Surrogate-model predictions

ML-HSE06 hybrid DFT predicts that substitutional vanadium complexed with substitutional Se in Si (remark: shallow levels aren't counted) has an ε(+1/0) − E<sub>v</sub> of 0.98 eV.

estimated HSE06 predicts that a nearest-neighbor pair of an O atom at an interstitial site and a Fe interstitial in monoclinic HfO2 (remark: shallow levels aren't counted) has a +1/0 ionization level above the VBM of 2.33 eV.

ML-HSE06 predicts that Ba occupying one Si site as a nearest neighbour of the Y-on-Si substitution in β-Si3N4 [P63/m] (remark: shallow levels aren't counted) has a transition level above valence band (+1/0) of 0.61 eV.

ML-estimated HSE06 predicts that a nearest-neighbor pair of an O interstitial and an extra, interstitial Cr atom in α-quartz SiO2 [P3221] (remark: shallow levels aren't counted) has a transition level for +2/+1 relative to the VBM of 0.91 eV.

estimated HSE06 predicts that the Ag_Zr-In_Hf complex in HfZrO4 [Pc] (an ordered alloy) (remark: shallow levels aren't counted) has a E(-1/-2) − E_VBM of 1.17 eV.

ML-predicted HSE06 gives Mg on Ce's site next to Mg on Ce's site in ceria (CeO2) (remark: shallow levels aren't counted) a ε(+1/0) referenced to the valence band edge of 0.63 eV.

surrogate HSE06 gives B on Al's site next to interstitial Cr in wurtzite AlN (remark: shallow levels aren't counted) a 0/-1 charge-state transition energy above the VBM of 5.38 eV.

ML-HSE06 predicts that a complex of sulfur substituting for oxygen and interstitial copper in corundum (Al2O3) (remark: shallow levels aren't counted) has a transition level above valence band (+5/+4) of 0.3 eV.